Rough figures, taken from calculations and perturbed at random

* wurtzite AlN (P63mc), Be on Al's site next to Zn on Al's site: approximate HSE06 ε(-1/-2) − E_v 2.19 eV
* 3C-SiC, (V(C) + N(C)) complex: approximate HSE06 ε(+3/+2) − E_v 0.64 eV
* hexagonal BN, (H(i) + N(B)) complex: approximate HSE06 ε(+1/0) − E_v 2.57 eV
* rhombohedral AlLaO3 (R-3c, no. 167), (Si(Al) + Ca(La)) complex: approximate HSE06 ε(+1/0) − E_v -0.22 eV
* wurtzite ZnO (P63mc, no. 186), V(Zn): approximate HSE06 ε(0/-1) − E_v 1.01 eV
* alpha-quartz SiO2, (V(Si) + F(O)) complex: approximate HSE06 ε(+1/0) − E_v 2.89 eV
* monoclinic HfO2 (P21/c), Si on Hf's site next to Si on Hf's site: approximate HSE06 ε(0/-2) − E_v 4.51 eV
* α-Al2O3 (R-3c), C on O's site next to a vacancy of O: approximate HSE06 (remark: C_O–v_O(+6) can rearrange into a lower defect; the host may rearrange around C_O–v_O(+6); C_O–v_O(+6) may not be converged; C_O–v_O(+5) can rearrange into a lower defect; C_O–v_O(+5) may not be converged) ε(+6/+5) − E_v 1.13 eV
* monoclinic ZrO2 (P21/c, no. 14), (Nb(Zr) + Ga(Zr)) complex: approximate HSE06 ε(0/-1) − E_v 3.54 eV
* wurtzite GaN (P63mc, no. 186), (P(N) + C(N)) complex: approximate HSE06 ε(+3/+1) − E_v 0.76 eV
* cubic Y2O3, (H(i) + V(O)) complex: approximate HSE06 ε(-1/-2) − E_v 5.83 eV
* α-CaF2, (F(i) + V(Ca)) complex: approximate HSE06 ε(0/-1) − E_v 1.49 eV